These calculated values have been blurred a little, so none is exact.

Density functional theory with approximate r²SCAN (VASP, relaxed) puts the change in electron barrier height (ΔΦ$_B$,n) for Sn for Si in plane 1 (site 3, with 4 Ti and 2 Si as neighbours) at a contact of amorphous Ti0.50Si0.50 on Si, sample 7 at about -0.12 eV.
If approximate r²SCAN (VASP, unrelaxed) is used for B for Si in plane 2 (site 1, with 4 Si as neighbours) at a contact of amorphous Ti0.50Si0.50 on Si, sample 14, the resulting change in electron barrier height (ΔΦ$_B$,n) is about 0.18 eV.
Estimated change in electron barrier height (ΔΦ$_B$,n) for B for Si in plane 1 (site 1, with 2 Ti and 3 Si as neighbours) at a contact of amorphous Ti0.50Si0.50 on Si, sample 13 (approximate HSE06 with spin–orbit coupling): 0.1 eV.
With the approximate HSE06 with spin–orbit coupling functional, the change in electron barrier height (ΔΦ$_B$,n) for S for Ge in plane 3 (site 6, with 1 Ge and 3 Si as neighbours) at a contact of amorphous Ti0.50(Si,Ge)0.50 on Si0.5Ge0.5, wide sample 7 works out to -0.3 eV.
The change in electron barrier height (ΔΦ$_B$,n) obtained with approximate r²SCAN (Ansatz, unrelaxed) for Si-site P at the junction of amorphous Ti$_{0.50}$(Si,Ge)0.50 with Si$_{0.5}$Ge$_{0.5}$ (sample no. 1, layer 4, site no. 1, local environment: 2 Ge, 2 Si) is about -0.70 eV.
The entry for Ga substituting for Si in plane 3 (site 3, 4 Si neighbors) at the a-Co$_{0.50}$Si$_{0.50}$/Si interface, sample 2 records the approximate r²SCAN (Ansatz, unrelaxed) change in electron barrier height (ΔΦ$_B$,n) as 0.26 eV.
System: Se for Si in the film (site 14, with 5 Ti and 2 Si as neighbours) at a contact of amorphous Ti0.50Si0.50 on Si, wide sample 6; functional: approximate r²SCAN (VASP, relaxed); change in electron barrier height (ΔΦ$_B$,n): 0.03 eV.
The approximate r²SCAN (VASP, relaxed, spin orbit: False) value of the change in electron barrier height (ΔΦ$_B$,n) for In for Si in plane 3 (site 1, with 4 Si as neighbours) at a contact of amorphous Ni0.50Si0.50 on Si, sample 3 is 0.07 eV.
